Source of all values: a machine-learned model estimating the named method's output, not calculations or measurements. Some random noise has been added.

Estimated relaxed work of adhesion for Ag(111)/Al2O3(0001) (corundum structure) with F at a dose of 4.4e14 cm^-2 between film and substrate (remark: this method failed a lab check: a work of adhesion's change between two substrates) (ML-r2SCAN+rVV10): 1.4 J m⁻².
Note that the ML-DFT-r2SCAN relaxed work of adhesion for Pt(111) on CaF2(111) (fluorite structure) with Al at an areal density of 10.1 nm^-2 trapped beneath the film (remark: not checked against measurements) is 0.0 J m⁻².
Entry for YTaO4(-111) (M′-fergusonite structure) coated with Cd(0001), with 10.8 atoms of F per square nanometre at the boundary (remark: this method failed a lab check: a work of adhesion's change between two substrates): ML-r2SCAN+rVV10 relaxed interfacial work of separation = 1.2 J m⁻².
Entry for Au(001) deposited over an amount of O equivalent to 1 ML on B-terminated NbB2(0001) (aluminium diboride structure) (remark: not checked against measurements): ML-DFT-r2SCAN relaxed work of separation (impurity left on the energetically preferred surface) = 0.05 J m⁻².
For the Al3Sc(111)/TiSi2(111) (C49 structure) junction incorporating 12.6 atoms of H per square nanometre (remark: this method has passed no lab check, and failed one on pairs that react), ML-r2SCAN+rVV10 gives the relaxed interfacial work of separation as 0.99 J m⁻².
For the relaxed separation work of the In(101)/MoB2(10-14) (rhombohedral MoB2 structure) stack with 4.3 atoms of S per square nanometre between the layers (remark: not checked against measurements), ML-DFT-r2SCAN yields 0.5 J m⁻².
For an interface holding Cl at 13.4 atoms per nm² between Nb(110) and LiF(110) (rock salt structure) (remark: not checked against measurements), the ML-DFT-r2SCAN relaxed interfacial work of separation is 0.1 J m⁻².
The ML-DFT-r2SCAN number for the work of separation (relaxed separated slabs minus the joined interface, per unit area, with the impurity on its preferred side) of Tl(0001)/MoB2(01-12) (rhombohedral MoB2 structure) with Cl at a coverage of 1.33 ML between film and substrate (remark: not checked against measurements) is 1.1 J m⁻².
This section concerns an overlayer of Ga(010) on WSi2(001) (molybdenum disilicide structure) with 0.20 ML of F at the buried interface (remark: not checked against measurements), whose relaxed work of separation in ML-DFT-r2SCAN is 1.42 J m⁻².
